Within ML-r²SCAN, FrSr2B2F11 (P-3m1) is found to have an electron effective mass along c of 0.59 m_e.
Within ML-r²SCAN, RaTiSi3O9 (P-6c2) is found to have an electron effective mass along c of 2.70 m_e.
Within ML-r²SCAN, FrPdF4 (C2221) is found to have an electron effective mass along c of 1.73 m_e.
Within ML-r2SCAN+rVV10, the cesium zirconium oxide Cs4Zr5O12 (P6_3/mmc) is found to have an electron effective mass along c of 1.97 m_e.
Ge22H28CoN2O10 (P-1) was studied in ML-r2SCAN+rVV10, where its electron effective mass along c equals 4.6 m_e.
Within ML-r2SCAN+rVV10, RbLaMg4Ga6Cl30 (I4/mmm) is found to have an electron effective mass along c of 6.2 m_e.
Within ML-r2SCAN+rVV10, AlAsSe4 (P222) is found to have an electron effective mass along c of 1.61 m_e.
Within ML-r²SCAN, Sr2MoS3F2 (Pnma) is found to have an electron effective mass along c of 8.3 m_e.
AgDyMo2O8 (Pbcn) was studied in ML-r²SCAN, where its electron effective mass along c equals 2.12 m_e.
Within ML-r2SCAN+U, the protactinium niobium oxide PaNbO5 (P222_1) is found to have an electron effective mass along c of 2.28 m_e.
Within ML-r2SCAN+U, Zn3GaBiO7 (P4mm) is found to have an electron effective mass along c of 0.30 m_e.
Within ML-r2SCAN+rVV10, the strontium lanthanum thallium selenide SrLaTlSe3 (Pnma) is found to have an electron effective mass along c of 1.76 m_e.
Mg7BeSn8Rh16S48 (Fmm2) was studied in ML-r²SCAN, where its electron effective mass along c equals 0.68 m_e.
Within ML-r²SCAN, Sr2Y2O5 (P4/mmm) is found to have an electron effective mass along c of 0.54 m_e.
the silver rhodium tin oxide Ag3Rh3SnO8 (R-3m) was studied in ML-r²SCAN, where its electron effective mass along c equals 0.68 m_e.
the strontium tin sulfide Sr4SnS5 (I4) was studied in ML-r2SCAN+rVV10, where its electron effective mass along c equals 0.42 m_e.